Rough figures, taken from calculations and perturbed at random

compound; space group; system; method; remark; result
diamond cubic Si; -; one C atom in an interstitial position as a nearest neighbour of a single C atom replacing Si; approximate HSE06; -; energy gain upon C_Si(0) + C_i(-1) → C_Si–C_i(-1) 1.38 eV
bixbyite In2O3; Ia-3; C on the O sublattice next to Ga at a site normally held by In; approximate HSE06; -; binding energy (positive if they attract) (between neutral defects) 0.72 eV
wurtzite GaN; -; complex of the F_N substitutional defect and a single B atom replacing Ga at nearest-neighbour separation; approximate HSE06; -; binding energy for all-neutral constituents 0.72 eV
Ge-I; -; interstitial H next to interstitial O; approximate HSE06; -; charge-neutral pair binding energy 0.89 eV
ferroelectric orthorhombic HfO2; -; Al on the Hf sublattice and the F_O substitutional defect on neighbouring sites; approximate HSE06; -; energy lowering upon pairing, Al_Hf(0) + F_O(+1) → Al_Hf–F_O(+1) 0.62 eV
bulk 2H-WS2; -; O on S's site next to a vacancy of S; approximate HSE06; -; pair binding energy at total charge -1 0.13 eV
rock-salt MgO; -; Al_Mg-V_O pair; approximate HSE06; -; binding energy of the pair in charge state +1 0.06 eV
β-Ga2O3; C2/m; Ca on Ga's site next to N on O's site; approximate HSE06; -; binding energy in the neutral charge state 0.86 eV
zinc-blende CdTe; -; As-on-Te substitution paired with Ag at a site normally held by Cd at nearest-neighbour distance; approximate HSE06; the host may rearrange around As_Te(+1); charge-conserving binding energy for Ag_Cd(0) + As_Te(+1) + h⁺ → Ag_Cd–As_Te(+2) 0.73 eV
diamond (C); -; Al_C-C_i pair; approximate HSE06; -; pair binding energy at total charge -2 1.75 eV
β-Si3N4; -; C_Si substitution paired with substitutional O on the N sublattice; approximate HSE06; the host may rearrange around O_N(-1); binding energy of the pair in charge state -2 2.3 eV
HfZrO4; Pc; Sc on the Hf site next to Y replacing a Hf atom, an ordered alloy; approximate HSE06; -; binding energy (positive if they attract) (Fermi level at the conduction band's bottom) -0.28 eV
tetragonal SrTiO3; -; Mg_Ti-Nb_Ti pair; approximate HSE06; "sensitive to the host's soft mode; the perfect host can distort, which the reference lacks; the host may rearrange around Mg_Ti(0)"; neutral-state association energy 2.31 eV
hexagonal La2O3; -; Y in place of one La atom next to the O vacancy; approximate HSE06; -; binding energy, neutral complex from neutral partners 0.57 eV
wurtzite ZnO; P63mc; Zn vacancy beside a vacant O site; approximate HSE06; -; pair binding energy (v_O(+2) + v_Zn(0) → v_O–v_Zn(+2)) 1.35 eV
fluorite CaF2; -; interstitial H next to interstitial H; approximate HSE06; -; charge-neutral pair binding energy 3.77 eV
wurtzite AlN; P63mc; Ga at a site normally held by Al directly beside one Zr atom in place of a host Al atom; approximate HSE06; -; binding energy (positive if they attract) (Fermi level at the valence band's top) 0.1 eV
zinc-blende GaAs; -; Ga_As-In_Ga pair; approximate HSE06; -; complex binding energy for total charge +1 0.28 eV
zinc-blende InP; -; Be on In's site next to N on P's site; approximate HSE06; -; binding energy of the neutral pair 0.04 eV
bixbyite Y2O3; -; Al on Y's site next to Si on Y's site; approximate HSE06; the host may rearrange around Al_Y–Si_Y(+3); pair binding energy for a Fermi level at the host's own trapped hole's level -0.08 eV
InGaZnO4; P2/m; Li_Zn substitutional defect adjacent to a single Li atom replacing Zn, an ordered alloy; approximate HSE06; the host may rearrange around Li_Zn–Li_Zn(0); E_B (neutral) 0.23 eV
4H-SiC; -; 1NN complex of the B-on-C substitution with substitutional Be on the Si site; approximate HSE06; B_C–Be_Si can rearrange into a lower defect; stabilization energy of the pair in B_C(0) + Be_Si(-1) → B_C–Be_Si(-1) 2.28 eV
cubic BN; -; C atom occupying a B site paired with Si at a B site; approximate HSE06; -; binding energy for all-neutral constituents 2.6 eV
low quartz (SiO2); -; substitutional Ga on the Si sublattice beside C substituting for O; approximate HSE06; C_O–Ga_Si can rearrange into a lower defect; stabilization energy of the pair in C_O(+1) + Ga_Si(-1) → C_O–Ga_Si(0) 2.83 eV
θ-Al2O3; -; nearest-neighbor pair of a vacant oxygen site and a Si_Al substitution; approximate HSE06; -; binding energy of the +1 complex 0.37 eV
rhombohedral LaAlO3; R-3c; Si_Al-V_Al pair; approximate HSE06; -; equilibrium binding energy at the conduction band's bottom 0.82 eV